Machine-learning estimates, not calculations

ML-r2SCAN+rVV10 predicts that a PdHg(101) [P4/mmm]/CdP₂(010) [Pna2₁] junction (remark: this method failed a lab check: work of separation) has an ideal work of separation of 0.91 J/m2.
ML-r2SCAN+rVV10 predicts that Pnma SrSnO3(001) on Pm-3m KMgH3(110) has an ideal work of separation of 2.31 J/m2.
ML-r2SCAN+rVV10 gives P63/mmc Hf(10-10) on Pnma TiSi(210) an ideal work of separation of 3.9 J/m2.
ML-r2SCAN+rVV10 gives an AuZn(100) [Pm-3m]/MoB₂(10-14) [R-3m] junction an ideal work of separation of 3.04 J/m2.
ML-r2SCAN+rVV10 gives Ce(001) on HfO2(100) (polar orthorhombic hafnia structure) (remark: this method failed a lab check: a work of adhesion's change between two substrates) an ideal work of separation of 1.92 J/m2.
ML-r2SCAN+rVV10 predicts that a Ti₂GaN(0001) [P6₃/mmc]/Ar(110) [Fm-3m] junction (remark: this method failed a lab check: work of separation) has an ideal work of separation of 0.17 J/m2.
ML-r2SCAN+rVV10 gives a Nb₃Ge(100) [Pm-3n]/Dy(0001) [P6₃/mmc] junction an ideal work of separation of 3.16 J/m2.
ML-r2SCAN+rVV10 predicts that a Pd₄Se(001) [P-42₁c]/SrO₂(001) [I4/mmm] junction (remark: this method failed a lab check: work of separation) has an ideal work of separation of 1.11 J/m2.
ML-r2SCAN+rVV10 predicts that a LaNi₂(100) [Fd-3m]/NaHF₂(11-20) [R-3m] junction (remark: this method failed a lab check: work of separation) has an ideal work of separation of 0.85 J/m2.
ML-r2SCAN+rVV10 predicts that a Nb₃Pt(110) [Pm-3n]/Ba₂OTe(001) [P4/nmm] junction (remark: this method failed a lab check: work of separation) has an ideal work of separation of 1.11 J/m2.
ML-r2SCAN+rVV10 gives a V₅Si₃(100) [I4/mcm]/Ir(111) [Fm-3m] junction an ideal work of separation of 5.61 J/m2.
ML-r2SCAN+rVV10 predicts that a W₂C(111) [Pbcn]/Zn₃Mo₂O₉(101) [P2₁/m] junction (remark: this method failed a lab check: work of separation) has an ideal work of separation of 2.03 J/m2.
ML-r2SCAN+rVV10 predicts that a Ni₂Ge(001) [Pnma]/LiBr(100) [Fm-3m] junction (remark: this method failed a lab check: work of separation) has an ideal work of separation of 0.85 J/m2.
ML-r2SCAN+rVV10 gives Pn-3m SiC2N4(100) on Cmce P(010) an ideal work of separation of 0.25 J/m2.
ML-r2SCAN+rVV10 predicts that Ga(010)/LaAlO₃(10−14) (rhombohedral perovskite structure) (remark: this method failed a lab check: a work of adhesion's change between two substrates) has an ideal work of separation of 1.11 J/m2.
ML-r2SCAN+rVV10 predicts that an YIr₂(111) [Fd-3m]/ScSi(010) [Cmcm] junction has an ideal work of separation of 3.04 J/m2.
ML-r2SCAN+rVV10 predicts that Ca(001) on Ti-ended Ti3AlC2(0001) (312 MAX structure) (remark: this method has passed no lab check, and failed one on pairs that react) has an ideal work of separation of 1.98 J/m2.
ML-r2SCAN+rVV10 gives I4/mmm HfH2(101) on P-31c Ti6O(0001) an ideal work of separation of 3.46 J/m2.
ML-r2SCAN+rVV10 predicts that a V₃Sb(111) [Pm-3n]/WC(10-10) [P-6m2] junction has an ideal work of separation of 4.48 J/m2.
ML-r2SCAN+rVV10 gives an Ir(110) [Fm-3m]/NdAlO₃(10-14) [R-3c] junction (remark: this method failed a lab check: work of separation) an ideal work of separation of 2.11 J/m2.
ML-r2SCAN+rVV10 predicts that a Rh(111) [Fm-3m]/AlTi₄N₃(0001) [P6₃/mmc] junction has an ideal work of separation of 6.3 J/m2.
ML-r2SCAN+rVV10 predicts that a ZrSi₂(021) [Cmcm]/Ni₃Si(111) [Pm-3m] junction has an ideal work of separation of 3.38 J/m2.
ML-r2SCAN+rVV10 gives a NbGe₂(10-10) [P6₂22]/Zr₂InN(10-10) [P6₃/mmc] junction an ideal work of separation of 2.52 J/m2.
ML-r2SCAN+rVV10 predicts that a CrB₄(101) [Pnnm]/InPO₄(011) [Cmcm] junction (remark: this method failed a lab check: work of separation) has an ideal work of separation of 1.58 J/m2.